# Values estimated by a neural network for known or invented materials (not first-principles results)

| Crystal | Space group | Case | Theory | Remark | Result |
|---|---|---|---|---|---|
| K(110) on YF3(001) (β-YF3 structure) | - | - | ML-r²SCAN+rVV10 | this method failed a lab check | work of separation 0.53 J/m² |
| Sr₆Te₅Se | C2/m | (100) face | ML-r²SCAN+rVV10 | - | surface energy 0.47 J/m2 |
| amorphous Ca0.5Ta0.5O1.07N0.46 on 4H-SiC | - | - | ML-r²SCAN with hybrid band edges | a learned potential made the glass; this method failed a lab check | electron barrier -0.08 eV |
| Pr₂Fe₂O₃Se₂ | I4/mmm | temperature: 300 K | ML-DFT (r2SCAN) | - | isotopically pure lattice thermal conductivity 3.8 W/(m K) |
| amorphous Si0.8P0.2O2.1 on GaN | - | - | ML-r²SCAN with hybrid band edges | a learned potential made the glass; this method failed a lab check | electron barrier 4.12 eV |
| C₁₁H₁₆N₃O₈V | P-1 | - | ML-r²SCAN+rVV10 | - | electron effective mass 10.4 m_e |
| InCrIO₆ | P-31c | - | ML-r²SCAN+U and HSE06 | - | static dielectric constant 11.6 |
| crystalline Ta₃BeN₄ on a ZrO₂ substrate, interfacial oxygen 7 nm⁻² | - | - | ML-DFT (r2SCAN) | a learned potential made the glass | unrelaxed work of separation 4.70 J/m² |
| As₂S₃ (arsenic trisulfide) | Pnma | nitrogen dopant on a sulfur site (N_S) | ML-r²SCAN+rVV10 with HSE06 band edges | further charges may be stable | transition level above valence band (0/-1) 0.27 eV |
| U₃TiGe₅ (uranium titanium germanide) | P6₃/mcm | (10-12) face | ML-DFT (r2SCAN) | - | surface energy 1.29 J/m2 |
| orthorhombic Rb₂S₅(001) with a hexagonal CdS(10-10) overlayer | - | - | ML-r²SCAN+rVV10 with HSE06 band edges | - | valence offset (film less substrate) -0.40 eV |
| BaZnPF | P4/nmm | F vacancy, in the growth that favours it most | ML-r²SCAN with HSE06 band edges | further charges may be stable | formation energy with Fermi level in mid gap 0.05 eV |
| C₁₁H₂₁O₂P | P-1 | native oxygen interstitial (Oᵢ) | ML-r²SCAN with HSE06 band edges | further charges may be stable | transition level above valence band (+1/0) 0.60 eV |
| a-(La₀.₆₆Ga₀.₂₅Y₀.₀₉)₂O₃ | - | - | an ML model of a learned potential | - | density 5.53 g/cm³ |
| Y3Zn on amorphous Al2O3 | - | - | ML-DFT (r2SCAN) | a learned potential made the glass; this method failed a lab check | effective work function 3.42 eV |
| Se-doped Ru at 400 K | - | - | ML-DFT (r2SCAN) | - | free energy of segregation to grain boundaries -1.28 eV |
| junction between In₀.₆₂₅Al₀.₀₆₂₅Ga₀.₃₁₂₅P and AlAs₀.₅₆₂₅Sb₀.₄₃₇₅ on a (110) GaAs substrate | - | - | ML-HSE06+SOC | this method failed a lab check | electron barrier from the first layer into the second -0.18 eV |
| V₂CrMn₃(PO₄)₆ | R3 | - | ML-hybrid DFT (HSE06) | - | predicted band gap 1.95 eV |
| ZnTi₂Se₄ (zinc titanium selenide) | Fd-3m | - | ML-DFT (r2SCAN) | - | bulk modulus 74 GPa |
| C6H3F3 | C2/c | - | ML-hybrid DFT (HSE06) | - | electronic permittivity 2.50 |
| crystalline IrC on amorphous HfO2 with 4.5 O/nm² between them | - | - | ML-DFT (r2SCAN) | a learned potential made the glass; this method failed a lab check | effective work function 5.07 eV |
| Ca₃Ru on an Al₂O₃ substrate, interfacial oxygen 7 nm⁻² | - | - | ML-DFT (r2SCAN) | a learned potential made the glass | unrelaxed work of separation 2.36 J/m² |
| Mg6VNbSe8 | F-43m | Mg on Nb's site | ML-hybrid DFT (HSE06) | further charges may be stable | transition level above valence band (+1/0) 0.33 eV |
| LiTi₂Fe₂Rh₄Ge₃ | P-3m1 | - | ML-DFT (r2SCAN) | - | shear modulus 85 GPa |
| TiAl(101)–SrO(110) interface | - | - | ML-r²SCAN+rVV10 with HSE06 band edges | - | electron barrier 0.72 eV |
| CsHf₂N₃ (cesium hafnium nitride) | R-3m | (10-11) face, from the bulk band edges | ML-DFT (r2SCAN) | - | ionization potential 2.57 eV |
| Li-Pb compound LiPb | Pm-3m | - | ML-DFT (r2SCAN) | - | shear modulus 11.5 GPa |
| Mn₃BeSi₃Ni₃Ge | Pmm2 | - | ML-DFT (r2SCAN) | - | shear modulus 82 GPa |
| PdSn₃/InP(100) | - | - | ML-DFT (r2SCAN) | - | interface energy 0.60 J/m² |
| PtIn₆Si₂O₉ | Fm-3m | temperature: 300 K | ML-DFT (r2SCAN) | - | isotopically pure lattice thermal conductivity 2.68 W/(m K) |
| AuZr on amorphous SiO2 | - | - | ML-DFT (r2SCAN) | a learned potential made the glass; this method failed a lab check | effective work function 3.94 eV |
| Na₂UO₄ (sodium monouranate) | P4/mmm | - | ML-r²SCAN+rVV10 and HSE06 | - | static dielectric constant 9.5 |